Compound & Space group & Theory & Result \\
\hline
Au$_9$Ti$_4$Ce$_9$N$_5$ & Fmmm & ML-DFT (r2SCAN) & α$_V$/3 at 300 K 10.8 ppm/°C \\
WFe$_3$S$_8$ & I4$_1$32 & ML-r2SCAN+rVV10, quasi-harmonic to first order & r2SCAN-calculated average linear thermal expansivity at T = 300 K 10.2 ppm/°C \\
Cu2ZrGe & Cmcm & ML-DFT (r2SCAN) & α$_V$/3 at 300 K 12.2 ppm/°C \\
Sn$_5$Co$_4$Zn$_6$ & Fm$\bar{3}$m & ML-DFT (r2SCAN) & α$_V$/3 at 300 K 16.7 ppm/°C \\
Y$_4$AsP$_3$ & Cmmm & ML-r2SCAN, quasi-harmonic to first order & r2SCAN-calculated average linear thermal expansivity at T = 300 K 9.5 ppm/°C \\
ZnAu$_5$Mn & P4/mmm & ML-DFT (r2SCAN) & α$_V$/3 at 300 K 17.4 ppm/°C \\
Ta$_2$C & P$\bar{3}$1m & ML-DFT (r2SCAN) & α$_V$/3 at 300 K 4.4 ppm/°C \\
Ta$_5$O$_6$ & Cmmm & ML-DFT (r2SCAN) & α$_V$/3 at 300 K 5.0 ppm/°C \\
MgCaSi & Im$\bar{3}$ & ML-DFT (r2SCAN) & α$_V$/3 at 300 K 14.4 ppm/°C \\
Pt$_{12}$Ga$_5$Zn & P$\bar{4}$3n & ML-r2SCAN, quasi-harmonic to first order & r2SCAN-calculated average linear thermal expansivity at T = 300 K 10.8 ppm/°C \\
MgSrAlTaO6 & Amm2 & ML-r2SCAN, quasi-harmonic to first order & r2SCAN-calculated average linear thermal expansivity at T = 300 K 8.1 ppm/°C \\
triclinic C6H6CoNO3P & P-1 & ML-r2SCAN, quasi-harmonic to first order & r2SCAN-calculated average linear thermal expansivity at T = 300 K 16.3 ppm/°C \\
Zn$_3$AuPd$_2$ & P4/mmm & ML-r2SCAN, quasi-harmonic to first order & r2SCAN-calculated average linear thermal expansivity at T = 300 K 16.7 ppm/°C \\
PdNiLaP$_2$ & P4/nmm & ML-r2SCAN, quasi-harmonic to first order & r2SCAN-calculated average linear thermal expansivity at T = 300 K 13.4 ppm/°C \\
Zn$_5$Y$_4$La$_6$Ra$_3$Ba$_2$O$_{25}$ & R$\bar{3}$m & ML-r2SCAN, quasi-harmonic to first order & r2SCAN-calculated average linear thermal expansivity at T = 300 K 11.2 ppm/°C \\
CaNiRh & Imma & ML-DFT (r2SCAN) & α$_V$/3 at 300 K 12.1 ppm/°C \\
TiNbHf$_2$ & Pmmm & ML-r2SCAN, quasi-harmonic to first order & r2SCAN-calculated average linear thermal expansivity at T = 300 K 7.4 ppm/°C \\
Au$_2$Pd$_5$Ga$_2$V$_3$ & Pm$\bar{3}$n & ML-r2SCAN, quasi-harmonic to first order & r2SCAN-calculated average linear thermal expansivity at T = 300 K 13.0 ppm/°C \\
Pd$_2$HgCo$_3$ & Pbam & ML-r2SCAN, quasi-harmonic to first order & r2SCAN-calculated average linear thermal expansivity at T = 300 K 15.8 ppm/°C \\
SnLu$_2$LaSr & Cm & ML-r2SCAN, quasi-harmonic to first order & r2SCAN-calculated average linear thermal expansivity at T = 300 K 11.9 ppm/°C \\
MgB$_4$ & Pnma & ML-r2SCAN+rVV10, quasi-harmonic to first order & r2SCAN-calculated average linear thermal expansivity at T = 300 K 5.9 ppm/°C \\
InGa5SiS8 & Pcca & ML-r2SCAN+rVV10 & α$_V$/3 at 300 K 10.9 ppm/°C \\
HgSr$_3$N & Pm$\bar{3}$m & ML-r2SCAN, quasi-harmonic to first order & r2SCAN-calculated average linear thermal expansivity at T = 300 K 15.4 ppm/°C \\
Al$_2$NiO$_4$ & Cm & ML-DFT (r2SCAN) & α$_V$/3 at 300 K 5.8 ppm/°C \\
ZnAu$_3$Y$_4$ & P4/mmm & ML-r2SCAN, quasi-harmonic to first order & r2SCAN-calculated average linear thermal expansivity at T = 300 K 13.4 ppm/°C \\
NCo & Cmcm & ML-DFT (r2SCAN) & α$_V$/3 at 300 K 7.8 ppm/°C \\
NiCoBa & Pm$\bar{3}$n & ML-r2SCAN, quasi-harmonic to first order & r2SCAN-calculated average linear thermal expansivity at T = 300 K 15.1 ppm/°C \\
Ca$_2$Ba$_6$Se$_9$ & Cmcm & ML-r2SCAN+rVV10, quasi-harmonic to first order & r2SCAN-calculated average linear thermal expansivity at T = 300 K 15.5 ppm/°C \\
monoclinic Sc10In2GeSbIr12Rh & P21/c & ML-r2SCAN, quasi-harmonic to first order & r2SCAN-calculated average linear thermal expansivity at T = 300 K 8.5 ppm/°C \\
VLu$_6$ClO$_{10}$ & Ia$\bar{3}$ & ML-DFT (r2SCAN) & α$_V$/3 at 300 K 7.6 ppm/°C \\
NbLi$_3$Te$_2$O$_2$ & P$\bar{4}$3m & ML-r2SCAN+rVV10, quasi-harmonic to first order & r2SCAN-calculated average linear thermal expansivity at T = 300 K 18.1 ppm/°C \\
YbMn2Si2 & I41/acd & ML-r2SCAN, quasi-harmonic to first order & r2SCAN-calculated average linear thermal expansivity at T = 300 K 12.0 ppm/°C \\